Machine-learning estimates, not calculations

Formula	Theory	Remark	Result
CoGe₂(110) [Cmce]/BaNbO₃(100) [Pm-3m]	surrogate r2SCAN+rVV10	-	work of interfacial separation 2.11 J/m²
P63mc InN(11-20) on Fm-3m Li2Se(110)	surrogate r2SCAN+rVV10	-	work of interfacial separation 0.85 J/m²
Ti₃AlC(100) [Pm-3m]/MoC(11-20) [P-6m2]	surrogate r2SCAN+rVV10	-	work of interfacial separation 4.19 J/m²
TbAs(100) [Fm-3m]/AuSn(10-11) [P6₃/mmc]	surrogate r2SCAN+rVV10	-	work of interfacial separation 1.18 J/m²
Au(111)/aluminium diboride-structured YB₂(10−11) stack	surrogate r2SCAN+rVV10	this method has passed no lab check, and failed one on pairs that react	work of separation (WoS) 2.62 J/m²
LaMg₂(100) [Fd-3m]/LiF(100) [Fm-3m]	surrogate r2SCAN+rVV10	this method failed a lab check: work of separation	work of interfacial separation 0.43 J/m²
ZrPtGe(101) [Pnma]/Ti₃SiC₂(0001) [P6₃/mmc]	surrogate r2SCAN+rVV10	-	work of interfacial separation 4.27 J/m²
Ge₂ON₂(110) [Cmc2₁]/SiO₂(101) [P4₁2₁2]	surrogate r2SCAN+rVV10	-	work of interfacial separation 2.46 J/m²